A fitted model's guesses for possibly hypothetical materials.

Within ML-r²SCAN+U, PbBiFeTiO6 (Imm2) is found to have a static dielectric constant of 69.
Tl4GaFe3F16 (Imm2) was studied in ML-r2SCAN, where its static dielectric constant equals 17.8.
Within ML-r²SCAN and r²SCAN+rVV10, Ag2BGaTe2S2 (C2) is found to have a static dielectric constant of 10.9.
Within ML-r²SCAN+rVV10, KCrSnSe4 (Pm) is found to have a static dielectric constant of 12.2.
Within ML-r²SCAN+rVV10 and PBEsol+U, Al2Zn9Cd3NiSe16 (Pmma) is found to have a static dielectric constant of 10.3.
Within ML-r²SCANh, LaYZr2O7 (P-4) is found to have a static dielectric constant of 37.8.
ordered Sn0.875Ge1.125O3 (Cm) was studied in ML-r²SCAN, with HSE06's ε∞, where its static dielectric constant equals 15.1.
Y2ZrMnSe6 (Pnma) was studied in ML-r²SCAN+rVV10, where its static dielectric constant equals 23.6.
Within ML-PBEsol, Zr2Si3GeRu3O18 (P21/c) is found to have a static dielectric constant of 18.3.
Within ML-r²SCAN+U, with HSE06's ε∞, Ag2MgHfO4 (Pbcn) is found to have a static dielectric constant of 12.5.
Ca3FeScSi3O12 (Ia-3) was studied in ML-r²SCAN+U and HSE06, where its static dielectric constant equals 11.9.
Co(O2)5 (P4/mcc) was studied in ML-PBEsol, where its static dielectric constant equals 8.8.
Within ML-r²SCAN and r²SCAN+rVV10, Ba7HfIn3B3O18 (R-3) is found to have a static dielectric constant of 15.3.
Ca2As2O7 (calcium pyroarsenate) (C2/c) was studied in ML-PBE0, where its static dielectric constant equals 8.7.
Within ML-r²SCAN and r²SCAN+rVV10, ordered MgS0.8Se0.2 (P3m1) is found to have a static dielectric constant of 6.32.
Within ML-r²SCAN+U+rVV10 and HSE06, K2Co(CSe3)2·4H2O (P21/c) is found to have a static dielectric constant of 6.9.